Rough figures, taken from calculations and perturbed at random.

Here the valence band offset of Ba3As14 with respect to CdS for hexagonal CdS(10-10) covered by monoclinic Ba3As14(011) is given by approximate r²SCAN+rVV10 with HSE06 band edges as 1.57 eV.
With the approximate r²SCAN+rVV10 with HSE06 band edges functional, the valence band offset of AlInN2 with respect to Lu2O3 for C-type Lu2O3(100) covered by orthorhombic AlInN2(010) [wurtzite (10-10)] works out to 1.0 eV.
The valence band offset of Cu2CdSnS4 with respect to MgGeP2 obtained with approximate r²SCAN+rVV10 with HSE06 band edges for I-42m Cu2CdSnS4(001) on I-42d MgGeP2(001) is 0.1 eV.
Entry for F-43m VFeSb(110) on F-43m InP(110): approximate r²SCAN+rVV10 with HSE06 band edges valence band offset of VFeSb with respect to InP = about 0.7 eV.
Within the approximate r²SCAN+rVV10 with HSE06 band edges approximation, the valence band offset of Mg2Sn with respect to LaSeF for hexagonal LaSeF(0001) covered by cubic Mg2Sn(111) takes the value about 2.06 eV.
System: cubic Ag2O(100) covered by trigonal GeO2(10-11); functional: approximate r²SCAN+rVV10 with HSE06 band edges; valence band offset of GeO2 with respect to Ag2O: about -2.56 eV.
The approximate r²SCAN+rVV10 with HSE06 band edges prediction for the valence band offset of LiRhO2 with respect to CsICl2 of R-3m LiRhO2(0001) on R-3m CsICl2(01-12) is 1.4 eV.
